Estimated by a model fitted to DFT

* Pm-3m BaZrO3(110) on Fd-3m MgRh2O4(100): ML-estimated r²SCAN+rVV10 work of separation 2.67 J/m²
* tetragonal Pt2Si (112)/cubic BeS (110): ML-estimated r²SCAN+rVV10 (remark: this method failed a lab check: work of separation) work of separation 0.85 J/m²